# ML estimates for real and hypothetical materials

Crystal & Symmetry & Theory & Resistivity times mean free path along best axis [×10⁻¹⁶ Ω m²] \\
\hline
Yb$_{2}$Pd$_{3}$AgAl$_{4}$ & P$\bar{4}$m2 & ML-r2SCAN & 10.3 \\
Mn6Co5Ga & Cmmm & ML-r2SCAN & 16.2 \\
Ba$_{3}$Pd$_{2}$Ga$_{9}$ & Immm & ML-r2SCAN & 20.6 \\
Y$_{3}$MgHfIr$_{2}$Zn$_{2}$ & Amm2 & ML-r2SCAN & 12.7 \\
SrPdPt2 & R-3m & ML-r2SCAN & 15.0 \\
Ca$_{8}$AgZn$_{2}$ & Cm & ML-r2SCAN & 24.1 \\
SrCoGa$_{6}$ & P4/mmm & ML-r2SCAN & 12.9 \\
Nb$_{2}$IrAl$_{3}$ & P6$_{3}$/mmc & ML-r2SCAN & 13.3 \\